Estimates, from a fitted model

# ML-estimated band gap [electron volts]; ML-estimated energy of formation [eV/atom]; ML-estimated bulk modulus [GPa]; ML-estimated characteristic Debye temperature [K]; ML-estimated thermal conductivity [W/(m K)]
SrZr0.9Fe0.1O3 is 3.26 -3.52 150 529 3.8
Si0.0618Sn0.9682Se is 0.90 -0.44 33 187 1.1
HoFe0.33Cr0.67O3 is 2.06 -3.08 190 489 3.2
Li$_2$CdSe$_2$ is 2.39 -1.12 41 264 2.5
BiOBr$_{0.1}$I$_{0.9}$ is 1.71 -0.99 37 147 0.9
CeSi$_3$N$_5$ is 3.22 -1.52 180 687 10
NaH$_{2.37}$Ag$_{0.63}$Se$_2$O$_6$ is 3.66 -1.05 29 273 1.0
AgCuZrSe3 [Cmcm] is 0.84 -0.84 49 193 0.61
LiNb$_3$(SbO$_3$)$_4$ is 2.87 -2.14 63 351 1.5
KTlP$_2$Se$_8$ is 1.99 -0.38 17 148 0.61
Ga$_{0.2}$Al$_{0.8}$Sb$_{0.44}$As$_{0.56}$ is 1.53 -0.41 66 327 10
GaSi0.49Ge0.51AgSe4 is 2.27 -0.51 40 213 0.63
Ba$_2$Al$_7$Tl$_3$Sn$_3$O$_{20}$ is 4.05 -2.70 80 368 2.3
KEu(SO$_4$)$_2$ is 2.90 -2.25 50 336 3.2
Na$_5$As(S$_2$Cl)$_2$ is 3.01 -1.22 23 254 1.0
K3TlS2 is 2.23 -1.05 19 175 1.2